Formula & Space group & Theory & Spacing of the two lowest CBs [eV] \\
\hline
Sn2Nd2O7 & Fd-3m, cubic & ML-r2SCAN & 1.63 \\